{"formula": "Sr3As2O8", "sg": "R-3m", "xc": "ML-DD-RSH-CAM with spin-orbit coupling", "predicted Eg [eV]": 8.22}
{"formula": "C12H7N2Te7Pr", "sg": "Cc", "xc": "ML-HSE06", "remark": "4f levels left out", "predicted Eg [eV]": 1.31}
{"formula": "TlMnMo2O8", "sg": "No. 12", "xc": "ML-HSE06", "predicted Eg [eV]": 2.78}
{"formula": "Sr23PbMo8O48", "sg": "No. 2", "xc": "ML-HSEsol", "predicted Eg [eV]": 2.36}
{"formula": "SrTe3Pb2F3", "sg": "No. 12", "xc": "ML-HSE06", "predicted Eg [eV]": 0.00}
{"formula": "Pb2CuF6", "sg": "Cmce", "xc": "ML-HSE06", "predicted Eg [eV]": 4.36}
{"formula": "CdSe", "sg": "No. 216", "xc": "ML-HSE06 with spin-orbit coupling", "predicted Eg [eV]": 1.40}
{"formula": "Na2CsInSb2", "sg": "No. 72", "xc": "ML-HSE06", "predicted Eg [eV]": 1.07}
{"formula": "CaGaSb2", "sg": "I4/mmm", "xc": "an ML model of an optimally tuned hybrid with spin-orbit coupling", "predicted Eg [eV]": 0.26}
{"formula": "NaHf2F8", "sg": "No. 2", "xc": "ML-HSE06", "predicted Eg [eV]": 1.31}
{"formula": "Ta4Pb4W3O15", "sg": "No. 11", "xc": "ML-HSE06", "predicted Eg [eV]": 0.10}
{"formula": "N13H14O3S2", "sg": "P-1", "xc": "ML-HSE06", "predicted Eg [eV]": 3.78}
{"formula": "HfCo6Ge4Si2", "sg": "No. 191", "xc": "ML-HSE06", "predicted Eg [eV]": 0.00}
{"formula": "ordered Hf1.5Ti0.5O3", "sg": "No. 35", "xc": "ML-HSE06", "predicted Eg [eV]": 0.56}
{"formula": "Ge3Mo2NClO18", "sg": "P-6m2", "xc": "ML-HSE06", "predicted Eg [eV]": 3.83}
{"formula": "La5Se2S3F5", "sg": "No. 162", "xc": "ML-GW (G0W0@r2SCAN)", "predicted Eg [eV]": 3.49}